Output of a DFT surrogate for materials that may not exist.

Calculations on a NiSb/O-terminated diamond(110) stack with ML-r2SCAN with HSE06 band edges (remark: this method failed a lab check) yield a Schottky barrier Φ_n of 3.84 eV.